Calculated results with some random noise added

At the approximate hybrid DFT (HSE06) level, a beryllium substitutional on gallium in beta-gallium oxide in C2/m, No. 12 shows a charge-state transition level (-/0) referenced to the VBM of 1.3 eV.

At the approximate hybrid DFT (HSE06) level, an oxygen divacancy in cuprite (cuprous oxide) shows a charge-state transition level (-/0) referenced to the VBM of 1.74 eV.

At the approximate hybrid DFT (HSE06) level, a lithium substitutional on zinc paired with an aluminum substitutional on gallium in InGaZnO4 (IGZO) in P2/m, No. 10 (ordered alloy phase) shows a charge-state transition level (0/+) referenced to the VBM of -0.21 eV.

At the approximate hybrid DFT (HSE06) level, Sc on Hf's site next to interstitial Cu in monoclinic HfO2 in P21/c shows a charge-state transition level (0/+) referenced to the VBM of 2.94 eV.